Surrogate-model predictions

estimated r2SCAN+rVV10 gives P-3m1 MgBe2N2(10-11) grown on Fdd2 Sr3As4(110) a work of separation of 0.5 J m-2. estimated r2SCAN+rVV10 predicts that I4/mmm molybdenum disilicide (101) grown on Cmcm indium vanadate (010) (remark: this method failed a lab check: work of separation) has a work of separation of 1.7 J m-2. estimated r2SCAN+rVV10 predicts that Pm-3m SrTl(110) grown on Fm-3m iridium(110) has a work of separation of 3.1 J m-2. estimated r2SCAN+rVV10 gives Pn-3m Cu2O(110) on F-43m ZnTe(100) a work of separation of 1.5 J m-2. estimated r2SCAN+rVV10 gives P4/nmm TaMoN(001) grown on Pm-3m YMg(100) a work of separation of 2 J m-2. estimated r2SCAN+rVV10 gives P6/mmm titanium diboride (10-12) grown on Pnma YCuS2(100) (remark: this method failed a lab check: work of separation) a work of separation of 2.1 J m-2. estimated r2SCAN+rVV10 gives Pmmn Cu3Al(100) grown on Pm-3m SrTl(111) a work of separation of 1.8 J m-2. estimated r2SCAN+rVV10 predicts that Fm-3m Pd(110) on Pbam Bi2Al4O9(001) (remark: this method failed a lab check: work of separation) has a work of separation of 1 J m-2. estimated r2SCAN+rVV10 predicts that Fddd titanium disilicide (010) grown on Im-3m tantalum(110) has a work of separation of 4.1 J m-2. estimated r2SCAN+rVV10 predicts that P4_2/mnm ruthenium dioxide (110) grown on I-42d CuPN2(110) (remark: this method failed a lab check: work of separation) has a work of separation of 1.6 J m-2. estimated r2SCAN+rVV10 gives Fd-3m NdPt2(100) grown on P4/nmm bismuth oxyfluoride (001) (remark: this method failed a lab check: work of separation) a work of separation of 1.5 J m-2. estimated r2SCAN+rVV10 gives P6_3/mmc titanium(10-10) grown on Pnma calcium zirconate (010) (remark: this method failed a lab check: work of separation) a work of separation of 2.5 J m-2. estimated r2SCAN+rVV10 gives P4_12_12 silica(101) grown on Fd-3m carbon(111) a work of separation of 2.5 J m-2. estimated r2SCAN+rVV10 predicts that P-3m1 CaI2(0001) on P63/mmc CaIn2P2(0001) has a work of separation of 0.3 J m-2. estimated r2SCAN+rVV10 gives Im-3m Li(100) on P63/mmc PtSb(10-10) a work of separation of 2.2 J m-2. estimated r2SCAN+rVV10 predicts that P6_3/m Nb3S4(11-20) grown on Im-3m iron(111) has a work of separation of 2.1 J m-2. estimated r2SCAN+rVV10 gives Fm-3m Al(111) on Pmn21 Cu2CdSiS4(010) (remark: this method failed a lab check: work of separation) a work of separation of 0.8 J m-2. estimated r2SCAN+rVV10 gives R-3m bismuth selenide (0001) grown on Immm Li2PdO2(001) a work of separation of 0.4 J m-2. estimated r2SCAN+rVV10 predicts that P2_1/c calcium titanium silicate (100) grown on R-3m uranyl fluoride (0001) has a work of separation of 0.4 J m-2. estimated r2SCAN+rVV10 gives Fm-3m Co2FeAl(111) grown on P4/mmm CuAu(110) a work of separation of 3.2 J m-2. estimated r2SCAN+rVV10 predicts that Pm-3n V3Sb(111) on R-3m Pt2Te3(0001) has a work of separation of 2.3 J m-2. estimated r2SCAN+rVV10 predicts that Fm-3m silver(100) grown on R-3m KErTe2(10-11) (remark: this method failed a lab check: work of separation) has a work of separation of 0.6 J m-2. estimated r2SCAN+rVV10 gives Pnma cobalt monoboride (210) grown on Fd-3m magnesium indium sulfide (100) (remark: this method failed a lab check: work of separation) a work of separation of 1.3 J m-2. estimated r2SCAN+rVV10 gives Pnma dinickel silicide (101) grown on Pnma barium iodide (001) (remark: this method failed a lab check: work of separation) a work of separation of 0.8 J m-2.